Machine-learning estimates, not calculations

Al (001)/TiC (001) (rock salt structure) by estimated r2SCAN+rVV10 (remark: this method has passed no lab check, and failed one on pairs that react) -> work of separation 1.97 J/m²